Estimated by a model fitted to DFT

hexagonal CdS(11-20) with a BaNiF6(10-10) overlayer by estimated r²SCAN+rVV10 → interface separation energy 0.5 J m⁻²
C2 Ni5Ge3(110) on Pm-3m HoTl(110) by estimated r²SCAN+rVV10 → interface separation energy 2.78 J m⁻²
TbAs(100) with a Ti3AlC(110) overlayer by estimated r²SCAN+rVV10 → interface separation energy 2.62 J m⁻²
Cu3Au(111) on Al-ended AlB2(0001) (aluminium diboride structure) by estimated r²SCAN+rVV10 (remark: this method has passed no lab check, and failed one on pairs that react) → work of interfacial separation per unit area 3.09 J m⁻²